Source of all values: a machine-learned model estimating the named method's output, not calculations or measurements. Some random noise has been added.

Applied to germanium with Pt occupying one Ge site sitting right next to a single W atom replacing Ge, surrogate HSE06 gives the defect binding energy (pair and separate parts all uncharged, positive means bound) as 0.9 eV.
Property: relaxed work of separation (cost per unit area of detaching the film, with the impurity on the more favourable face); system: the Sc(0001)-on-Ta-ended CuAl2-type Ta2B(001) interface carrying C at a dose of 4.0e14 cm^-2 (remark: this method has passed no lab check, and failed one on pairs that react); surrogate r2SCAN+rVV10 value: 3.54 J/m2.
Note that the surrogate r2SCAN relaxed work of separation (impurity left on the energetically preferred surface) for Be(0001) deposited over a sheet density of 1.4e15 F atoms per cm² on Ti-ended TiB2(0001) (aluminium diboride structure) (remark: not checked against measurements) is 0.2 J/m².
Density functional theory with surrogate HSE06 puts the pairing energy (isolated neutral defects minus neutral pair, positive if bound) for a defect pair in β-Ga2O3 with Sn substituting for Ga next to one Pd atom in an interstitial position at 0.8 eV.
The table lists the surrogate HSE06 neutral-pair binding energy for the Sn_Si substitutional defect adjacent to Cd on the Si sublattice in SiGe, ordered as zinc blende (the real alloy is random) as 0.18 eV.
Property: interfacial work of separation (both surfaces relaxed, impurity retained by the one that binds it more strongly); system: Pd(111) on ZrO2(001) (tetragonal zirconia structure) with Cr at a coverage of 1/4 ML between them (remark: this method failed a lab check: a work of adhesion's change between two substrates); surrogate r2SCAN+rVV10 value: 1.5 J/m².
Modelling Ga2O3(11-20) (corundum structure) covered first with 5.2e14 atoms/cm² of Cl and then with Ir(001) (remark: not checked against measurements) with surrogate r2SCAN, one finds that the impurity-modified work of separation is about 0.2 J/m2.
The value we adopt for the surrogate r2SCAN segregation energy (minimum dopant energy over interface sites minus its energy within the semiconductor) of an extra Na atom between lattice sites at the buried interface of Pt3Si-covered SiGe(001) (remark: an idealized interface) is -0.9 eV.
If you need the relaxed adhesion energy (work per area to split the interface, minimized over which surface keeps the impurity) for a layer of Au(111) on a substrate of pseudobrookite-type Ta3N5(011) with C at a dose of 1.3e15 cm^-2 sandwiched between them (remark: not checked against measurements), surrogate r2SCAN gives 0.27 J/m².
Result for Mg substituting for Si where PdCu3 (relaxed from COD 5910109) meets Si(111) (remark: an idealized interface), surrogate r2SCAN level, segregation energy: about -2.9 eV.
Note that the surrogate HSE06 binding energy for one Ni atom in place of a host C atom immediately neighbouring a substitutional Ru atom in C (Fd-3m) (remark: all defects neutral) is 0.8 eV.
The table lists the surrogate r2SCAN interfacial segregation energy (energy at the preferred interface site, taking the semiconductor interior as zero) for Bi on a host lattice site at an interface site in the Ni5Ga3/Si(001) stack (remark: an idealized interface) as -1.15 eV.
The value we adopt for the surrogate r2SCAN relaxed adhesion energy (work per area to split the interface, minimized over which surface keeps the impurity) of Ag(111) in contact with tetragonal zirconia-type ZrO2(001) across an interface containing 3/4 ML of F (remark: not checked against measurements) is about 1.3 J/m².
